According to ML-DFT-r2SCAN, ZrPb [No. 123] has a formation energy of -0.22 eV per atom.

At the ML-r²SCAN+rVV10 level, C6H8MgN2O4S [Cmcm] shows a formation energy of -0.63 eV per atom.

According to ML-DFT-r2SCAN, Ag₇S [No. 225] has a formation energy of 0.01 eV per atom.

According to ML-DFT-r2SCAN, La8Al9Ga9Pd3 [Cmcm] has a formation energy of -0.72 eV per atom.

According to ML-DFT-r2SCAN, Rh₈Zr₃₃N₃₀ [No. 139] has a formation energy of -1.72 eV per atom.

According to ML-DFT-r2SCAN, Y₉InNi₂Sn₂ [No. 99] has a formation energy of -0.50 eV per atom.

At the ML-r²SCANh level, InGa7As5P3 [P-3m1] shows a formation energy of -0.43 eV per atom.

According to ML-r²SCAN+U+rVV10, K₂NaVCl₆ [No. 12] has a formation energy of -1.94 eV per atom.

According to ML-r²SCAN+rVV10, ordered Rb₁.₅Na₃Li₄.₅B₁₃As₆ [No. 1] has a formation energy of -0.44 eV per atom.

According to ML-DFT-r2SCAN, ErSc(BO3)2 [P21/c] has a formation energy of -3.35 eV per atom.

At the ML-DFT-r2SCAN level, Ga4As2O11 [P21/c] shows a formation energy of -1.74 eV per atom.

According to ML-r²SCAN+U, RbTl₂WH₆ [No. 12] has a formation energy of -0.05 eV per atom.